Output of a DFT surrogate (not simulated directly).

Crystal  Space group  Method  ρ·λ [×10⁻¹⁶ Ω m²]
SnCuRh2  No. 139  ML-r²SCAN  11.0